Estimates, from a fitted model

# ML-estimated band-gap energy [eV]
BaZnSn4Pt3S16, 1.60
Gd2CuS4, 1.58
MnC2(AgN)2, 2.84
Sb2PtSe6, 0.80
Rb2SnBr5.9Cl0.1, 2.92
V2DyFeO8, 1.96
Sr4Ti2ZnO9, 3.71
Ca3.9GaSn1.1O7, 4.59
Rb4PbCl6, 4.30
AlTe, 2.08
Pr0.8Nd0.2CoO3, 0.94
RbY2Ag3Te5, 1.29
Cd8Ca3Te9S2, 1.81
CsCrEuSe3, 1.12
Mg2Ge0.53Si0.47, 0.74
PdIn5S8, 1.63
Tm2.4V0.6O4, 2.20
K0.06Na0.94Cl, 8.33
Ba2SiVO6, 2.01
CsTl0.27La0.63Cl3, 5.16
BaCeAgTe3, 1.43
As0.99GaN0.01, 1.31
Ca2TeO5 [C2/m, no. 12], 4.34
KDyPd6O8, 0.28